hexagonal La3RhIn3Sn2 (P-62m, #189) was studied in ML-r²SCAN, where its 13 component of the elastic stiffness tensor in Voigt notation equals 46 GPa.

Within ML-r²SCAN, orthorhombic K2CuF4 (Cmce, #64) is found to have a 13 component of the elastic stiffness tensor in Voigt notation of 30 GPa.